Estimates from a network trained on simulations for real and hypothetical materials (not first-principles results).

We ran ML-DFT (r2SCAN) on Ho6NiSe5 (C2/m) and found that its enthalpy of formation is -1.8 eV per atom.
We ran ML-r²SCAN+U on BaFe$_2$AgW$_4$O$_{16}$ (No. 1) and found that its static dielectric constant κ is 18.
We ran ML-r²SCAN+rVV10 on the Ni (111)–rhombohedral trifluoride-type AlF$_3$ (01$\bar{1}$2) interface (remark: this method failed a lab check) and found that its work of separation is 0.4 J m-2.
We ran ML-hybrid DFT (HSE06) on Rb$_3$MgSnSb$_2$P (No. 4) and found that its predicted energy band gap is 1.4 eV.
We ran ML-r²SCAN with HSE06 band edges on CaPb3 on H-terminated diamond(001) (remark: this method failed a lab check) and found that its E$_c$ − E$_F$ at the interface is 4.5 eV.
When TiRhPdIn (No. 10) is calculated with ML-DFT (r2SCAN), the predicted energy band gap is 0.0 eV.
When the (116) surface of BeAl2Se4 (I-42m) (from the bulk band edges) is calculated with ML-hybrid DFT (HSE06), the ionization energy is 7.0 eV.
When the junction between Si$_{0.3125}$Ge$_{0.6875}$ and Si$_{0.34375}$Ge$_{0.65625}$, pseudomorphic on Si(001) is calculated with ML-HSE06 + spin-orbit coupling (remark: this method failed a lab check), the barrier height for electrons going from Si$_{0.3125}$Ge$_{0.6875}$ to Si$_{0.34375}$Ge$_{0.65625}$ is 0.0 eV.
When C$_8$H$_7$LiO$_2$S (No. 14) is calculated with ML-r²SCAN+rVV10, the hole effective mass is 7 m_e.
When CaMgPt2In2 (P-3m1) is calculated with ML-DFT (r2SCAN), the bulk modulus B is 79 GPa.
When Ti$_5$AuIn$_2$ (No. 139) is calculated with ML-DFT (r2SCAN), the bulk modulus B is 115 GPa.
When Al on Ti's site in TiGeO4 (Cmmm) is calculated with an ML model of the study of a defect (r²SCAN, against HSE06's band edges, with one trapped carrier's self-interaction removed) (remark: further charges may be stable), the energy of formation of the defect with the Fermi energy at the gap centre, in the growth limit that favours it is 0.4 eV.
When a (101)-oriented surface of LaAlBr$_6$ (No. 52) is calculated with ML-DFT (r2SCAN), the ionization energy is 7.5 eV.
When a (001)-oriented surface of Ag$_2$ZnSiSe$_4$ (No. 121) is calculated with ML-DFT (r2SCAN), the E$_{surf}$ is 0.3 J m-2.
We ran ML-DFT (r2SCAN) on the MoPt$_2$Si$_3$/ZnO (10$\bar{1}$0) interface and found that its γ$_{int}$ is 0.1 J m-2.
When a (011)-oriented surface of Y$_3$Ag$_4$Sn$_6$ (No. 11) is calculated with ML-DFT (r2SCAN), the E$_{surf}$ is 0.8 J m-2.
We ran ML-DFT (r2SCAN) on Li$_3$AmP$_2$ (No. 6) and found that its enthalpy of formation is -1.0 eV per atom.
We ran ML-DFT (r2SCAN) on HfRh (Cmcm) and found that its shear modulus is 52 GPa.
We ran ML-DFT (r2SCAN) on Cu$_2$Zn (No. 63) and found that its enthalpy of formation is -0.1 eV per atom.
When the junction between LaGaO$_3$ and Sr$_{0.5}$Pb$_{0.5}$TiO$_3$, pseudomorphic on K$_{0.5}$Na$_{0.5}$Ta$_{0.25}$Nb$_{0.75}$O$_3$(001) is calculated with an ML model of a dielectric-dependent hybrid + spin-orbit coupling (remark: this method failed a lab check), the barrier height for electrons going from LaGaO$_3$ to Sr$_{0.5}$Pb$_{0.5}$TiO$_3$ is -2.0 eV.
When AlCr$_2$S$_4$ (No. 227) is calculated with ML-hybrid DFT (HSE06), the predicted energy band gap is 0.0 eV.
When the (0001) surface of Ti6Ga2O (P-3m1) is calculated with ML-DFT (r2SCAN), the workfunction is 4.2 eV.
When Na$_4$Li$_5$Mg$_2$Al$_5$O$_{14}$ (No. 19) is calculated with ML-hybrid DFT (HSE06), the high-frequency relative permittivity is 2.5.
We ran ML-DFT (r2SCAN) on the K/Ge (111) interface and found that its γ$_{int}$ is 0.0 J m-2.
We ran ML-r²SCAN with hybrid band edges on amorphous LaLuO3 on GaN (remark: a learned potential made the glass; this method failed a lab check) and found that its barrier height for electrons going from GaN to LaLuO$_3$ is 1.6 eV.
We ran ML-DFT (r2SCAN) on the Lu$_5$Si$_3$/Si (111) interface, with Mo segregated at the interface and found that its γ$_{int}$ is 0.7 J m-2.
When Np3In10Bi3O2 (R3m) is calculated with ML-r²SCAN+rVV10, the predicted energy band gap is 0.0 eV.
When a Sm substitutional on Ca in CaSiN$_2$ (No. 14) is calculated with ML-hybrid DFT (HSE06) (remark: further charges may be stable; 4f levels left out), the (+/0) level relative to the valence band maximum is 3.6 eV.
We ran an ML model of a dielectric-dependent hybrid + spin-orbit coupling on the junction between NaTaO$_3$ and CaSnO$_3$, pseudomorphic on KTaO$_3$(001) (remark: this method failed a lab check) and found that its barrier height for holes going from NaTaO$_3$ to CaSnO$_3$ is 0.6 eV.
When Cu$_4$FeTiO$_6$ (No. 1) (at 300 K) is calculated with ML-r²SCAN+U, the lattice thermal conductivity without isotope scattering is 4 W/m-K.
When Hf2ZrMn (P4/mmm) is calculated with ML-DFT (r2SCAN), the enthalpy of formation is 0.0 eV per atom.
We ran ML-r²SCAN+rVV10 with HSE06 band edges on the Al (001)–X1 oxyorthosilicate-type La$_2$SiO$_5$ ($\bar{1}$01) interface and found that its E$_c$ − E$_F$ at the interface is 2.2 eV.